tetragonal SrBiSe2F (space group P4/nmm); ML-r2SCAN shifted to the HSE06 gap + spin-orbit coupling; birefringence at long wavelengths: 2.0